monoclinic Pb<sub>3</sub>Se<sub>4</sub> [C2/m, No. 12], substitutional Cl impurity at the Se site (Cl<sub>Se</sub>)
functional: ML-HSE06
remark: further charges may be stable
(+/0) level relative to the valence band maximum: 0.66 eV